{"formula": "a-Be0.6Zr0.4O1.4/GaN interface", "xc": "ML-r2SCAN with hybrid band edges", "remark": "a learned potential made the glass; this method failed a lab check", "conduction-edge offset (barrier for electrons) [eV]": 1.92}
{"formula": "amorphous Ta0.5Tm0.5O1.71N0.19 on 4H-SiC", "xc": "ML-r2SCAN with hybrid band edges", "remark": "a learned potential made the glass; this method failed a lab check; 4f levels left out", "conduction-edge offset (barrier for electrons) [eV]": 0.10}
{"formula": "amorphous Y0.9Mg0.1O1.05N0.26 on GaN", "xc": "ML-r2SCAN with hybrid band edges", "remark": "a learned potential made the glass; this method failed a lab check", "conduction-edge offset (barrier for electrons) [eV]": 0.99}
{"formula": "a-Ga0.8Si0.2O1.16N0.29/SiGe interface", "xc": "ML-r2SCAN with hybrid band edges", "remark": "a learned potential made the glass; this method failed a lab check", "conduction-edge offset (barrier for electrons) [eV]": 0.19}
{"formula": "amorphous Ge0.9Y0.1O1.95 on GaN", "xc": "ML-r2SCAN with hybrid band edges", "remark": "a learned potential made the glass; this method failed a lab check", "conduction-edge offset (barrier for electrons) [eV]": 0.98}
{"formula": "amorphous Ti0.5Sn0.5O1.71N0.19 on GaN", "xc": "ML-r2SCAN with hybrid band edges", "remark": "a learned potential made the glass; this method failed a lab check", "conduction-edge offset (barrier for electrons) [eV]": 0.17}
{"formula": "a-YScO3/GaN interface", "xc": "ML-r2SCAN with hybrid band edges", "remark": "a learned potential made the glass; this method failed a lab check", "conduction-edge offset (barrier for electrons) [eV]": 1.53}
{"formula": "a-Zr0.5Y0.5O1.5N0.17/GaP interface", "xc": "ML-r2SCAN with hybrid band edges", "remark": "a learned potential made the glass; this method failed a lab check", "conduction-edge offset (barrier for electrons) [eV]": 1.01}
{"formula": "a-Al0.6La0.4O0.91N0.39/3C-SiC interface", "xc": "ML-r2SCAN with hybrid band edges", "remark": "a learned potential made the glass; this method failed a lab check", "conduction-edge offset (barrier for electrons) [eV]": 2.23}
{"formula": "a-Ga0.9Y0.1O1.09N0.27/GaAs interface", "xc": "ML-r2SCAN with hybrid band edges", "remark": "a learned potential made the glass; this method failed a lab check", "conduction-edge offset (barrier for electrons) [eV]": 0.02}
{"formula": "a-Ta0.7La0.3O2.2/GaAs interface", "xc": "ML-r2SCAN with hybrid band edges", "remark": "a learned potential made the glass; this method failed a lab check", "conduction-edge offset (barrier for electrons) [eV]": 1.55}
{"formula": "a-Hf0.9Ca0.1O1.9/4H-SiC interface", "xc": "ML-r2SCAN with hybrid band edges", "remark": "a learned potential made the glass; this method failed a lab check", "conduction-edge offset (barrier for electrons) [eV]": 0.85}
{"formula": "a-Al0.8Sc0.2O1.29N0.14/single-layer MoSe2 interface", "xc": "ML-r2SCAN with hybrid band edges", "remark": "a learned potential made the glass; this method failed a lab check", "conduction-edge offset (barrier for electrons) [eV]": 1.94}
{"formula": "a-Ta0.6Al0.4O1.8N0.2/4H-SiC interface", "xc": "ML-r2SCAN with hybrid band edges", "remark": "a learned potential made the glass; this method failed a lab check", "conduction-edge offset (barrier for electrons) [eV]": 0.26}
{"formula": "a-Sb0.8Zr0.2O1.6/3C-SiC interface", "xc": "ML-r2SCAN with hybrid band edges", "remark": "a learned potential made the glass; this method failed a lab check", "conduction-edge offset (barrier for electrons) [eV]": 1.19}
{"formula": "amorphous Y0.9Ga0.1O1.5 on InAlAs2", "xc": "ML-r2SCAN with hybrid band edges", "remark": "a learned potential made the glass; this method failed a lab check", "conduction-edge offset (barrier for electrons) [eV]": 1.55}
{"formula": "a-Hf0.8Al0.2O1.9/SiGe interface", "xc": "ML-r2SCAN with hybrid band edges", "remark": "a learned potential made the glass; this method failed a lab check", "conduction-edge offset (barrier for electrons) [eV]": 2.11}
{"formula": "a-Zn0.9Hf0.1O1.1/single-layer MoS2 interface", "xc": "ML-r2SCAN with hybrid band edges", "remark": "a learned potential made the glass; this method failed a lab check", "conduction-edge offset (barrier for electrons) [eV]": 0.78}
{"formula": "amorphous Ba2Ta2O7 on Ge", "xc": "ML-r2SCAN with hybrid band edges", "remark": "a learned potential made the glass; this method failed a lab check", "conduction-edge offset (barrier for electrons) [eV]": 2.57}
{"formula": "a-Zr0.9Hf0.1O2/Ge interface", "xc": "ML-r2SCAN with hybrid band edges, after melting in r2SCAN", "remark": "this method failed a lab check", "conduction-edge offset (barrier for electrons) [eV]": 2.14}
{"formula": "a-Sc0.7Si0.3ON0.43/SiGe interface", "xc": "ML-r2SCAN with hybrid band edges", "remark": "a learned potential made the glass; this method failed a lab check", "conduction-edge offset (barrier for electrons) [eV]": 1.94}
{"formula": "a-Nd2O3/single-layer WSe2 interface", "xc": "ML-r2SCAN with hybrid band edges", "remark": "a learned potential made the glass; this method failed a lab check; 4f levels left out", "conduction-edge offset (barrier for electrons) [eV]": 2.74}
{"formula": "a-Si0.7Tm0.3O1.13N0.48/Ga2AsSb interface", "xc": "ML-r2SCAN with hybrid band edges", "remark": "a learned potential made the glass; this method failed a lab check; 4f levels left out", "conduction-edge offset (barrier for electrons) [eV]": 3.11}
{"formula": "a-Hf0.7Sc0.3O1.35N0.34/single-layer MoTe2 interface", "xc": "ML-r2SCAN with hybrid band edges", "remark": "a learned potential made the glass; this method failed a lab check", "conduction-edge offset (barrier for electrons) [eV]": 1.73}